| crystal | functional | ΔG_seg (bulk → GB) [eV] |
|---|---|---|
| rhodium in copper at 700 K | ML-r²SCAN | -0.13 |
| Li in Mo at 400 K | ML-r²SCAN | -0.60 |
| sulfur in nickel at 650 K | ML-r²SCAN | -1.23 |
| antimony in molybdenum at 550 K | ML-r²SCAN | -1.15 |
| F in Al at 500 K | ML-r²SCAN | -0.77 |
| iodine in tantalum at 600 K | ML-r²SCAN | -1.24 |
| hafnium in aluminum at 700 K | ML-r²SCAN | -0.33 |
| phosphorus in molybdenum at 700 K | ML-r²SCAN | -1.78 |
| iridium in gold at 450 K | ML-r²SCAN | -0.06 |
| iridium in platinum at 700 K | ML-r²SCAN | 0.05 |
| tin in tungsten at 900 K | ML-r²SCAN | -1.51 |
| tantalum in gold at 600 K | ML-r²SCAN | -0.16 |
| technetium in copper at 850 K | ML-r²SCAN | -0.29 |
| zirconium in nickel at 700 K | ML-r²SCAN | -1.13 |
| nitrogen in aluminum at 400 K | ML-r²SCAN | -0.41 |
| bismuth in titanium at 600 K | ML-r²SCAN | -0.38 |